Estimated by a model fitted to DFT

{"compound": "hexagonal WC (10-10)/tetragonal Ca4Sb2O (001)", "method": "ML-r2SCAN+rVV10", "remark": "this method failed a lab check: work of separation", "work of separation [J/m²]": 1.2}
{"compound": "hexagonal ScTe (10-13)/rhombohedral Sb2TeSe2 (0001)", "method": "ML-r2SCAN+rVV10", "remark": "this method failed a lab check: work of separation", "work of separation [J/m²]": 1.4}
{"compound": "tetragonal SrGa4 (101)/cubic NaBr (100)", "method": "ML-r2SCAN+rVV10", "remark": "this method failed a lab check: work of separation", "work of separation [J/m²]": 0.5}
{"compound": "interface between CuPd (110) and V-terminated 211 MAX-structured V2AlC (0001)", "method": "ML-r2SCAN+rVV10", "remark": "this method has passed no lab check, and failed one on pairs that react", "work of separation [J/m²]": 4.7}
{"compound": "Fm-3m TbTe(100) on Pnnm OsSb2(010)", "method": "ML-r2SCAN+rVV10", "remark": "this method failed a lab check: work of separation", "work of separation [J/m²]": 1.2}
{"compound": "cubic VN (100)/cubic BaTe (100)", "method": "ML-r2SCAN+rVV10", "remark": "this method failed a lab check: work of separation", "work of separation [J/m²]": 0.6}
{"compound": "Pmn21 Cu2MgSiS4(110) on Fm-3m BaS(100)", "method": "ML-r2SCAN+rVV10", "work of separation [J/m²]": 0.5}
{"compound": "tetragonal LaCuOS (001)/cubic CeO2 (111)", "method": "ML-r2SCAN+rVV10", "work of separation [J/m²]": 1.1}
{"compound": "A15 Nb3Au (100)/hexagonal CdSe (11-20)", "method": "ML-r2SCAN+rVV10", "remark": "this method failed a lab check: work of separation", "work of separation [J/m²]": 2.1}
{"compound": "Fm-3m Ir(111) on Fm-3m RbBr(110)", "method": "ML-r2SCAN+rVV10", "remark": "this method failed a lab check: work of separation", "work of separation [J/m²]": 0.6}
{"compound": "P63/mmc PtSb(10-10) on Pm-3m BaZrO3(100)", "method": "ML-r2SCAN+rVV10", "remark": "this method failed a lab check: work of separation", "work of separation [J/m²]": 0.7}
{"compound": "P63/mmc Cd(10-10) on Fddd Sc2Te3(001)", "method": "ML-r2SCAN+rVV10", "remark": "this method failed a lab check: work of separation", "work of separation [J/m²]": 0.5}
{"compound": "P-3m1 Co2AlSi2(0001) on Pnma NiGe(101)", "method": "ML-r2SCAN+rVV10", "work of separation [J/m²]": 2.8}
{"compound": "C15 YRh2 (110)/tetragonal Nb3B2 (110)", "method": "ML-r2SCAN+rVV10", "work of separation [J/m²]": 4.4}
{"compound": "interface between NiAl (110) and tugarinovite-structured MoO2 (100)", "method": "ML-r2SCAN+rVV10", "remark": "this method has passed no lab check, and failed one on pairs that react", "work of separation [J/m²]": 1.8}
{"compound": "cubic Li3Sb (111)/cubic PbTe (111)", "method": "ML-r2SCAN+rVV10", "work of separation [J/m²]": 1}